ML estimates for possibly hypothetical materials

Within ML-DFT-r2SCAN, GeRuS (Pmn21, orthorhombic) is found to have a hole-polaron mass m_pol of 1.27 m_e.
Sr2ZnSbAs (Cmc21, orthorhombic) was studied in ML-r2SCAN+rVV10 and r2SCAN, where its hole-polaron mass m_pol equals 0.253 m_e.
LaGdY6Sc2O15 (Pnma, orthorhombic) was studied in ML-DFT-r2SCAN, where its hole-polaron mass m_pol equals 6.2 m_e.
ZnBeSe2 (P3m1, trigonal) was studied in ML-r2SCAN+rVV10 and r2SCAN, where its hole-polaron mass m_pol equals 0.78 m_e.
AgAl3Sb2Se2 (P-4m2, tetragonal) was studied in ML-DFT-r2SCAN, where its hole-polaron mass m_pol equals 0.59 m_e.
Within ML-r2SCAN+rVV10 and r2SCAN, Ba2Se3S (P1) is found to have a hole-polaron mass m_pol of 2.47 m_e.
Within ML-r2SCAN+rVV10 and r2SCAN, Cd5P2I4 (Cm, monoclinic) is found to have a hole-polaron mass m_pol of 1.30 m_e.
Within ML-DFT-r2SCAN, Ba4Al3PHBr15 (P-1) is found to have a hole-polaron mass m_pol of 11.5 m_e.
K2Ba2PbSe4 (P-1, triclinic) was studied in ML-r2SCAN+rVV10 and r2SCAN, where its hole-polaron mass m_pol equals 4.6 m_e.
CoGaAs2 (I-42d) was studied in ML-DFT-r2SCAN, where its hole-polaron mass m_pol equals 0.44 m_e.
BiNaS2 (Pnma) was studied in ML-r2SCAN+rVV10 and r2SCAN, where its hole-polaron mass m_pol equals 2.32 m_e.
YAlO2Te (Cmc21, orthorhombic) was studied in ML-DFT-r2SCAN, where its hole-polaron mass m_pol equals 1.01 m_e.
Within ML-DFT-r2SCAN, LaScO3 (Pnma, orthorhombic) is found to have a hole-polaron mass m_pol of 5.5 m_e.
La9Ge2Te3O13 (R-3, rhombohedral) was studied in ML-DFT-r2SCAN, where its hole-polaron mass m_pol equals 4.8 m_e.
Zn3SeS2 (I-4m2, tetragonal) was studied in ML-DFT-r2SCAN, where its hole-polaron mass m_pol equals 0.75 m_e.
Within ML-DFT-r2SCAN, Lu4Ga4O11 (P1, triclinic) is found to have a hole-polaron mass m_pol of 4.2 m_e.
Within ML-DFT-r2SCAN, Na8NbP11 (I41/acd) is found to have a hole-polaron mass m_pol of 3.30 m_e.
Within ML-DFT-r2SCAN, Zn3Ti2GeN6 (Cm, monoclinic) is found to have a hole-polaron mass m_pol of 1.46 m_e.
Within ML-DFT-r2SCAN, Nd2AlS3As (I4mm, tetragonal) is found to have a hole-polaron mass m_pol of 0.58 m_e.
Within ML-DFT-r2SCAN, K2Sr2UO2S4 (P-1, triclinic) is found to have a hole-polaron mass m_pol of 7.6 m_e.
Y3SbS6 (Cmc21, orthorhombic) was studied in ML-r2SCAN+rVV10 and r2SCAN, where its hole-polaron mass m_pol equals 1.56 m_e.
Within ML-DFT-r2SCAN, Cd3Se2S (Cc) is found to have a hole-polaron mass m_pol of 0.76 m_e.
Within ML-r2SCAN+rVV10 and r2SCAN, BiOF (Pnma, orthorhombic) is found to have a hole-polaron mass m_pol of 6.4 m_e.
CuPS (Pnma, orthorhombic) was studied in ML-DFT-r2SCAN, where its hole-polaron mass m_pol equals 0.51 m_e.